Machine-learning estimates, not calculations

hexagonal Zn(0001) on an anti-ThCr2Si2-type Gd$_{2}$BiO$_{2}$(101) substrate by ML-predicted r²SCAN+rVV10 -> work of separation 0.82 J/m^2
AlB2-type YSi$_{2}$(10-10) on a hexagonal LiPd(10-10) substrate by ML-predicted r²SCAN+rVV10 -> work of separation 3.2 J/m^2
tetragonal Nb$_{5}$Te$_{4}$(100) on an antifluorite K$_{2}$Te(111) substrate by ML-predicted r²SCAN+rVV10 (remark: this method failed a lab check: work of separation) -> work of separation 0.21 J/m^2
rhombohedral Ni$_{3}$S$_{2}$(01-12) on a cubic ZnSe(110) substrate by ML-predicted r²SCAN+rVV10 (remark: this method failed a lab check: work of separation) -> work of separation 1.21 J/m^2
tetragonal ZrSiSe(001) on a rhombohedral InSe(0001) substrate by ML-predicted r²SCAN+rVV10 (remark: this method failed a lab check: work of separation) -> work of separation 0.25 J/m^2
cementite-type Cr$_{3}$C(011) on a cubic ThN(100) substrate by ML-predicted r²SCAN+rVV10 -> work of separation 3.14 J/m^2
tetragonal Sr$_{2}$TiO$_{4}$(110) on a cubic Si(100) substrate by ML-predicted r²SCAN+rVV10 -> work of separation 1.2 J/m^2
Cmcm ScGe(111) on I4/m Ga2Te5(121) by ML-predicted r²SCAN+rVV10 (remark: this method failed a lab check: work of separation) -> work of separation 1.09 J/m^2
Pnma PdGe(111) on I4/m Ti5Se4(110) by ML-predicted r²SCAN+rVV10 -> work of separation 1.5 J/m^2
Fm-3m PtIn2(111) on R-3m KYS2(10-14) by ML-predicted r²SCAN+rVV10 (remark: this method failed a lab check: work of separation) -> work of separation 0.69 J/m^2
α-Ta(100) on an orthorhombic LaOS(111) substrate by ML-predicted r²SCAN+rVV10 (remark: this method failed a lab check: work of separation) -> work of separation 2.88 J/m^2
hexagonal NbAu$_{2}$(10-10) on a trigonal Ni$_{2}$In$_{3}$(01-11) substrate by ML-predicted r²SCAN+rVV10 -> work of separation 3.15 J/m^2
tetragonal Ta$_{5}$Ge$_{3}$(110) on an orthorhombic SrN$_{6}$(011) substrate by ML-predicted r²SCAN+rVV10 (remark: this method failed a lab check: work of separation) -> work of separation 1.45 J/m^2
anti-ThCr2Si2-type Gd$_{2}$BiO$_{2}$(103) on a hexagonal Cd(0001) substrate by ML-predicted r²SCAN+rVV10 -> work of separation 0.63 J/m^2
cubic YMg(110) on a cubic K$_{2}$Se(111) substrate by ML-predicted r²SCAN+rVV10 (remark: this method failed a lab check: work of separation) -> work of separation 0.41 J/m^2
orthorhombic V$_{2}$B$_{3}$(010) on a tetragonal ZrH$_{2}$(101) substrate by ML-predicted r²SCAN+rVV10 -> work of separation 3.57 J/m^2
scheelite-structured HfGeO$_{4}$(112) with an Al$_{3}$Sc(111) overlayer by ML-predicted r²SCAN+rVV10 (remark: this method failed a lab check: a work of adhesion's change between two substrates) -> work of separation 2.24 J/m^2
TiSi$_{2}$(001) (Fddd) on a face-centered cubic Ag(110) substrate by ML-predicted r²SCAN+rVV10 -> work of separation 2.24 J/m^2
tetragonal TiGa$_{3}$(112) on an α-MoGe$_{2}$(001) substrate by ML-predicted r²SCAN+rVV10 -> work of separation 2.98 J/m^2
hexagonal TiB$_{2}$(0001) on a hexagonal Ti(0001) substrate by ML-predicted r²SCAN+rVV10 -> work of separation 8.88 J/m^2
rhombohedral KYS$_{2}$(10-14) on a monoclinic As$_{2}$Se$_{3}$(010) substrate by ML-predicted r²SCAN+rVV10 -> work of separation 0.38 J/m^2
cubic MgAg(110) on an orthorhombic Fe$_{3}$C(110) substrate by ML-predicted r²SCAN+rVV10 -> work of separation 2.31 J/m^2
hexagonal HfB$_{2}$(11-20) on a fcc Au(110) substrate by ML-predicted r²SCAN+rVV10 -> work of separation 3.19 J/m^2
rock salt-structured VC(110) with a Pt(001) overlayer by ML-predicted r²SCAN+rVV10 (remark: this method has passed no lab check, and failed one on pairs that react) -> work of separation 4.73 J/m^2
Fm-3m ZrO2(110) on Fd-3m Ge(110) by ML-predicted r²SCAN+rVV10 -> work of separation 1.15 J/m^2
cubic Mo$_{3}$Si(100) on a monoclinic Pd$_{7}$Se$_{2}$(001) substrate by ML-predicted r²SCAN+rVV10 -> work of separation 4.05 J/m^2
P63/mmc Lu(0001) on R-3m HgIn(01-12) by ML-predicted r²SCAN+rVV10 -> work of separation 2.46 J/m^2
tetragonal CuAu(001) on a monoclinic Te$_{2}$O$_{5}$(001) substrate by ML-predicted r²SCAN+rVV10 (remark: this method failed a lab check: work of separation) -> work of separation 1.33 J/m^2
F-43m CdS(100) on Pnnm InS(100) by ML-predicted r²SCAN+rVV10 -> work of separation 0.24 J/m^2
MnP-structured NiSi(210) with a Hf(0001) overlayer by ML-predicted r²SCAN+rVV10 (remark: this method has passed no lab check, and failed one on pairs that react) -> work of separation 3.84 J/m^2
Fm-3m Cu(110) on P42/mnm MoO2(001) by ML-predicted r²SCAN+rVV10 -> work of separation 1.98 J/m^2
hexagonal WN(10-10) on a MoSi2-type TaNi$_{2}$(110) substrate by ML-predicted r²SCAN+rVV10 -> work of separation 2.89 J/m^2